# Properties predicted by machine learning for known or invented materials (not first-principles results)

[ML-r2SCAN+rVV10] Li2C5O5·2H2O [C2/c]: hole mass = 4.5 m₀
[ML-DFT (r2SCAN)] Sr3Ca3W2Cl4O10 [P31]: hole mass = 9.7 m₀